Machine-learning estimates, not calculations

{"compound": "PtCoO2(11-20) with a Ti2InN(10-10) overlayer", "method": "ML-r²SCAN+rVV10", "work of separation [J m⁻²]": 2.46}
{"compound": "Fd-3m ZrMo2(110) on Fdd2 Sr3P4(010)", "method": "ML-r²SCAN+rVV10", "remark": "this method failed a lab check: work of separation", "work of separation [J m⁻²]": 2.62}
{"compound": "cubic ZnS(111)A with a Pd3Te2(110) overlayer", "method": "ML-r²SCAN+rVV10", "remark": "this method failed a lab check: work of separation", "work of separation [J m⁻²]": 1.14}
{"compound": "Cu(110) with a TmMg(110) overlayer", "method": "ML-r²SCAN+rVV10", "work of separation [J m⁻²]": 3}
{"compound": "TmOI(001) with a Sr2Sn(001) overlayer", "method": "ML-r²SCAN+rVV10", "work of separation [J m⁻²]": 0.54}
{"compound": "ferroelectric orthorhombic HfO2(100) with a Po(100) overlayer", "method": "ML-r²SCAN+rVV10", "remark": "this method failed a lab check: work of separation", "work of separation [J m⁻²]": 0.55}
{"compound": "Ti3Ge(110) with an YMg(100) overlayer", "method": "ML-r²SCAN+rVV10", "work of separation [J m⁻²]": 2.36}
{"compound": "Os(0001) with a Sc5Si3(0001) overlayer", "method": "ML-r²SCAN+rVV10", "work of separation [J m⁻²]": 4.26}
{"compound": "I4/mcm Co2B(101) on Pm-3m LaPb3(100)", "method": "ML-r²SCAN+rVV10", "work of separation [J m⁻²]": 2.54}
{"compound": "LaInO3(100) with a hexagonal MoS2(0001) overlayer", "method": "ML-r²SCAN+rVV10", "work of separation [J m⁻²]": 0.46}
{"compound": "AgMg(110) in contact with TaC(001)", "method": "ML-r²SCAN+rVV10", "remark": "this method has passed no lab check, and failed one on pairs that react", "work of separation [J m⁻²]": 1.57}
{"compound": "LiI(110) with a CrB(111) overlayer", "method": "ML-r²SCAN+rVV10", "remark": "this method failed a lab check: work of separation", "work of separation [J m⁻²]": 0.51}
{"compound": "Au(111) with an YGa2(0001) overlayer", "method": "ML-r²SCAN+rVV10", "work of separation [J m⁻²]": 2.9}
{"compound": "Ni(111) in contact with B-terminated W2B(001)", "method": "ML-r²SCAN+rVV10", "remark": "this method has passed no lab check, and failed one on pairs that react", "work of separation [J m⁻²]": 4.66}
{"compound": "FeNi3(110) with an AlB2-type YSi2(11-20) overlayer", "method": "ML-r²SCAN+rVV10", "work of separation [J m⁻²]": 3.5}
{"compound": "Cmcm ScGe2(001) on P42/mnm TiO2(100)", "method": "ML-r²SCAN+rVV10", "remark": "this method failed a lab check: work of separation", "work of separation [J m⁻²]": 0.98}
{"compound": "Fm-3m Al(111) on I-42d AgGaS2(103)", "method": "ML-r²SCAN+rVV10", "remark": "this method failed a lab check: work of separation", "work of separation [J m⁻²]": 1.17}
{"compound": "RbCaF3(100) with a cubic TaN(100) overlayer", "method": "ML-r²SCAN+rVV10", "remark": "this method failed a lab check: work of separation", "work of separation [J m⁻²]": 1.39}
{"compound": "Nb3S4(11-20) with a Zr(0001) overlayer", "method": "ML-r²SCAN+rVV10", "work of separation [J m⁻²]": 2.84}
{"compound": "Co(0001) in contact with SrMoO4(001)", "method": "ML-r²SCAN+rVV10", "remark": "this method failed a lab check: a work of adhesion's change between two substrates", "work of separation [J m⁻²]": 0.97}
{"compound": "P4/mmm TiAlN2(110) [rock salt (100)] on F-43m GaSb(110)", "method": "ML-r²SCAN+rVV10", "remark": "this method failed a lab check: work of separation", "work of separation [J m⁻²]": 0.69}
{"compound": "Hf3AlN(010) with a HfTe2(0001) overlayer", "method": "ML-r²SCAN+rVV10", "work of separation [J m⁻²]": 1.85}
{"compound": "Ga(100) with a SrSn(010) overlayer", "method": "ML-r²SCAN+rVV10", "work of separation [J m⁻²]": 1.1}
{"compound": "Mg(10-11) with a RuAl(110) overlayer", "method": "ML-r²SCAN+rVV10", "work of separation [J m⁻²]": 2.71}
{"compound": "K3Bi(0001) with a TmTl(111) overlayer", "method": "ML-r²SCAN+rVV10", "remark": "this method failed a lab check: work of separation", "work of separation [J m⁻²]": 0.75}
{"compound": "P63/mmc Ti3AlC2(0001) on I4/mmm OsAl2(101)", "method": "ML-r²SCAN+rVV10", "remark": "this method failed a lab check: work of separation", "work of separation [J m⁻²]": 3.81}
{"compound": "P-4m2 InGaAs2(100) [zincblende (110)] on Fm-3m Cs2PtCl6(110)", "method": "ML-r²SCAN+rVV10", "work of separation [J m⁻²]": 0.24}
{"compound": "CuGaSe2(101) with a PdCoO2(01-12) overlayer", "method": "ML-r²SCAN+rVV10", "remark": "this method failed a lab check: work of separation", "work of separation [J m⁻²]": 1.15}
{"compound": "P3112 V6C5(0001) on Pm-3m LaPd3(111)", "method": "ML-r²SCAN+rVV10", "work of separation [J m⁻²]": 3.28}
{"compound": "Ce(111) on TiB(101) (FeB structure)", "method": "ML-r²SCAN+rVV10", "remark": "this method has passed no lab check, and failed one on pairs that react", "work of separation [J m⁻²]": 3.5}
{"compound": "Nd2O3(0001) with a GeSe(100) overlayer", "method": "ML-r²SCAN+rVV10", "work of separation [J m⁻²]": 0.42}
{"compound": "SrS(100) with an AgAlSe2(101) overlayer", "method": "ML-r²SCAN+rVV10", "work of separation [J m⁻²]": 0.58}